Estimates for ideal, clean interfaces

Crystal, Method, Remark, Work of separation [J/m²]
beryllium(0001) in contact with C-ended Ti₃AlC(111), ML-predicted r2SCAN+rVV10, "this method has passed no lab check, and failed one on pairs that react", 3.87
tetragonal iron platinum (100)/hexagonal nickel nitride (101̄1) interface, ML-predicted r2SCAN+rVV10, -, 4.22
trigonal IrGe₄(0001)/tetragonal molybdenum disilicide (001) interface, ML-predicted r2SCAN+rVV10, -, 2.56
monoclinic gallium oxide (100)/cubic strontium zirconate (110) interface, ML-predicted r2SCAN+rVV10, -, 1.24
Pt₃Sn(111) in contact with niobium carbide (001), ML-predicted r2SCAN+rVV10, "this method has passed no lab check, and failed one on pairs that react", 2.22
Im-3m W(100) on I-42m Cu2CdGeTe4(001), ML-predicted r2SCAN+rVV10, this method failed a lab check: work of separation, 2.86
I4/mmm Tb2O2Te(102) on Immm Li2PdO2(001), ML-predicted r2SCAN+rVV10, -, 1.18
Pm-3m Sr3SnO(100) on R-3 BaSnF6(10-10), ML-predicted r2SCAN+rVV10, this method failed a lab check: work of separation, 2.12
hexagonal LaZn₅(101̄0)/cubic strontium titanate (100) interface, ML-predicted r2SCAN+rVV10, this method failed a lab check: work of separation, 1.66
orthorhombic Cr₃C(011)/cubic VIr₃(110) interface, ML-predicted r2SCAN+rVV10, -, 5.84
cubic YAg(100)/cubic lead sulfide (100) interface, ML-predicted r2SCAN+rVV10, this method failed a lab check: work of separation, 2.13
cubic MgCu₂(100)/cubic cobalt(110) interface, ML-predicted r2SCAN+rVV10, -, 3.21
I4/mcm Ir3Si(110) on P63/mmc Hf(0001), ML-predicted r2SCAN+rVV10, -, 6.62
hexagonal magnesium(101̄0)/cubic lanthanum bismuthide (100) interface, ML-predicted r2SCAN+rVV10, -, 0.95
I4/mcm Ir3Si(110) on Pm-3m HoMg(110), ML-predicted r2SCAN+rVV10, -, 4.48
cubic yttrium sesquicarbide (110)/tetragonal zinc tin phosphide (110) interface, ML-predicted r2SCAN+rVV10, this method failed a lab check: work of separation, 2.3
cubic SmRh(100)/cubic ceria(111) interface, ML-predicted r2SCAN+rVV10, this method failed a lab check: work of separation, 2.52
cubic iron rhodium (111)/hexagonal cadmium selenide (101̄0) interface, ML-predicted r2SCAN+rVV10, this method failed a lab check: work of separation, 1.66
cubic copper niobium sulfide (110)/hexagonal calcium monophosphide (101̄0) interface, ML-predicted r2SCAN+rVV10, -, 1.58
cubic NbRh₃(100)/cubic calcium fluoride (111) interface, ML-predicted r2SCAN+rVV10, this method failed a lab check: work of separation, 0.72
hafnium(0001) in contact with platinum silicide (210), ML-predicted r2SCAN+rVV10, "this method has passed no lab check, and failed one on pairs that react", 4.13
rhombohedral nickel(II) sulfide (112̄0)/trigonal tin disulfide (0001) interface, ML-predicted r2SCAN+rVV10, this method failed a lab check: work of separation, 0.27
cubic yttrium platinum antimonide (110)/cubic sodium iodide (100) interface, ML-predicted r2SCAN+rVV10, -, 0.48
rhombohedral PtCoO₂(011̄2)/orthorhombic indium(I) iodide (001) interface, ML-predicted r2SCAN+rVV10, this method failed a lab check: work of separation, 0.93